Estimated by a model fitted to DFT

Compound, Symmetry, Case, Theory, Remark, Result
wurtzite AlN, P63mc, Mg on Al's site next to interstitial Cl, surrogate DFT-HSE06, -, "binding energy of the complex (Mg_Al^{-} + Cl_i^{0} → (Mg_Al-Cl_i)^{-}, energy cost of separating the pair) 0.55 eV"
HfO2, Pca21, S on O's site next to Y on Hf's site, surrogate DFT-HSE06, shallow levels aren't counted, transition level (+/−) above Ev 2.22 eV
4H-silicon carbide, -, (Cr_i + Cd_Si) complex, ML-estimated DFT-HSE06, -, "binding energy of the complex (Cd_Si^{-} + Cr_i^{+} → (Cd_Si-Cr_i)^{0}, energy cost of separating the pair) 2.48 eV"
monoclinic zirconium oxide, #14, (Se_O + Ca_Zr) complex, ML-DFT-HSE06, shallow levels aren't counted, transition level (2+/0) above Ev 1.52 eV
diamond cubic Si, Fd-3m, Ag on Si's site next to Ag on Si's site, ML-DFT-HSE06, -, "binding energy of the complex (Ag_Si^{0} + Ag_Si^{0} → (Ag_Si-Ag_Si)^{0}, energy cost of separating the pair) 1.71 eV"
GaAs (gallium(III) arsenide), -, (La_Ga + F_As) complex, ML-estimated DFT-HSE06, -, "binding energy of the complex (Fermi level at the conduction band minimum, energy cost of separating the pair) 1.4 eV"
bixbyite yttrium(III) oxide, -, "migration of the P_O–v_O pair, charge state +1", ML-DFT-r2SCAN, -, migration barrier 2.03 eV
Si2N2O (disilicon dinitride oxide), #36, (Cl_O + Ca_Si) complex, surrogate DFT-HSE06, -, "binding energy of the complex (Ca_Si^{-} + Cl_O^{+} → (Ca_Si-Cl_O)^{0}, energy cost of separating the pair) 2.07 eV"
InGaZnO4, P2/m, "P on O's site next to Sn on Zn's site, an ordered alloy", surrogate DFT-HSE06, -, "binding energy of the complex (P_O^{+} + Sn_Zn^{2+} → (P_O-Sn_Zn)^{3+}, energy cost of separating the pair) -0.45 eV"
bixbyite In2O3, Ia-3, C on O's site next to interstitial Mn, ML-estimated DFT-HSE06, -, "binding energy of the complex (C_O^{4+} + Mn_i^{+} → (C_O-Mn_i)^{5+}, energy cost of separating the pair) -0.81 eV"
θ-aluminium oxide, #12, (Sn_Al + N_O) complex, estimated DFT-HSE06, -, "binding energy of the complex (N_O^{0} + Sn_Al^{+} → (N_O-Sn_Al)^{+}, energy cost of separating the pair) 0.24 eV"
alpha-quartz silicon dioxide, -, vanadium at an interstitial site paired with Na at an interstitial site, ML-DFT-HSE06, -, "binding energy of the complex (Na_i^{+} + vanadium_i^{-} → (Na_i-vanadium_i)^{0}, energy cost of separating the pair) 2.05 eV"
GaN (gallium(III) nitride), -, (Nb_Ga + F_N) complex, ML-predicted DFT-HSE06, -, "binding energy of the complex (F_N^{0} + Nb_Ga^{0} → (F_N-Nb_Ga)^{0}, energy cost of separating the pair) 0.91 eV"
MgO (magnesia), -, "Re_i migration, charge state +2", estimated DFT-HSE06, -, migration barrier 1.35 eV
fluorite-type calcium fluoride, -, "Sb_i migration, charge state +3", ML-predicted DFT-HSE06, -, migration barrier 1.99 eV
Ge (germanium), -, (Se_Ge + As_Ge) complex, estimated DFT-HSE06, -, "binding energy of the complex (neutral pair from neutral constituents, energy cost of separating the pair) 0.42 eV"
diamond-cubic carbon, -, "migration of the Mo_C–v_C pair, charge state 0", surrogate DFT-HSE06, -, migration barrier 9.08 eV
GaSb (gallium antimonide), -, (Fe_i + Si_Sb) complex, surrogate DFT-HSE06, -, "binding energy of the complex (Si_Sb^{-} + Fe_i^{+} → (Si_Sb-Fe_i)^{0}, energy cost of separating the pair) 0.39 eV"
hexagonal boron nitride, -, (Cu_i + B_N) complex, ML-estimated DFT-HSE06, shallow levels aren't counted, double donor level (2+/+) below Ec 4.98 eV